Estimates, from a fitted model

ML-estimated elastic stiffness c_11 [gigapascals]
Ge2Bi2Te7 = 64
Y0.15Nd2.85Ga5O12 = 250
Eu6CoH9Cl5 = 74
KNaTeO4 = 80
Cu2AsP2 = 160
Dy2Zr2O7 = 310
In0.8Sc0.2N = 230
EuRh0.7Nb0.3S3 = 130